| Crystal | Symmetry | Case | Method | Remark | Result |
|---|---|---|---|---|---|
| Y3ThAs4 | Fmm2 | - | ML-r²SCAN, from the Fermi surface | - | mean plasma frequency 3.44 eV |
| amorphous Nb21Se73S6 | - | - | ML-r²SCAN with HSE06's shift | a learned potential made the glass; this method failed a lab check | estimated Tauc gap 1.44 eV |
| MgGe2O5 | P-1 | Al on Ge's site | ML-HSE06 | further charges may be stable | transition level above valence band (0/-1) 1.02 eV |
| amorphous Ga8As15S39Se38 | - | - | an ML model of a learned potential | - | density 3.47 g/cm³ |
| cubic C(110) on rhombohedral Sr<sub>2</sub>NI(0001) | - | - | ML-r²SCAN+rVV10 | this method failed a lab check | work of separation 0.19 J/m² |
| (10-10) CuAmO<sub>2</sub> surface | P6<sub>3</sub>/mmc | - | ML-r²SCAN+U | - | ionization energy 4.07 eV |
| La<sub>4</sub>Pt<sub>2</sub>Au | I4<sub>1</sub>/amd | - | ML-r²SCAN | - | estimated band gap 0.00 eV |
| a-B<sub>38</sub>Se<sub>54</sub>Te<sub>8</sub> | - | - | ML-r²SCAN+rVV10 | a learned potential made the glass | formation energy -0.25 eV/atom |
| a-Ti<sub>0.61</sub>Ge<sub>0.2</sub>Nb<sub>0.19</sub>O<sub>2.095</sub> | - | - | ML-r²SCAN with HSE06's shift | a learned potential made the glass; this method failed a lab check | estimated Tauc gap 4.15 eV |
| Pm-3m CsBr(110) on P63mc CdS(10-10) | - | - | ML-r²SCAN+rVV10 with HSE06 band edges | - | valence offset (film less substrate) -0.95 eV |
| Ni<sub>6</sub>OsZn | Fm-3m | Ni and Os on each other's sites, charge: 0 | ML-r²SCAN | - | energy to exchange two nearby atoms -0.14 eV |
| SiGe<sub>3</sub> covered by a-GaScO<sub>3</sub> | - | - | ML-r²SCAN with hybrid band edges | a learned potential made the glass; this method failed a lab check | electron barrier 1.41 eV |